Learned estimates of DFT results for possibly hypothetical materials (not first-principles results)

With ML-r2SCAN + spin-orbit coupling, we obtain for ICuGeSe₃ (Cc, no. 9) a VB spin splitting of 22.22 meV.

With ML-r2SCAN+rVV10, we obtain for Ca₁₂In₆SiP₁₆ (Pbcn, no. 60) (at T = 300 K) a CV/V of 1.63 MJ/(m³ K).

Calculations on the (010) face of RbLi₃Ir₂F₁₂ (Pmna, no. 53) (from the bulk band edges) with ML-DFT-HSE06 yield a conduction band minimum below the vacuum level of 5.38 eV.

Calculations on NbP(101) [I4₁md]/BAs(111)A [F4̄3m], lattice match 3 with ML-r2SCAN+rVV10 with HSE06 band edges (remark: this method failed a lab check) yield a p-type SBH of 0.58 eV.

With ML-DFT-r2SCAN, we obtain for CaLa₄Cu₆S₁₀ (P1̄, no. 2) a Debye-averaged speed of sound of 3.08 km s⁻¹.

With ML-DFT-r2SCAN, we obtain for Ga₂Co₅Ir (Amm2, no. 38) a width of the energy range where the principal components of Re ε differ in sign of 0.000 eV.

With ML-r2SCAN+rVV10, we obtain for a film of Ta₂Se₃(101̄) [P2₁/m] on Ca₂Si(100) [Pnma] an interfacial dipole energy of 2.02 eV.

With ML-r2SCAN + spin-orbit coupling, we obtain for ScTiTaO₆ (P2₁/c, no. 14) a spin splitting ΔCB of 0.0 meV.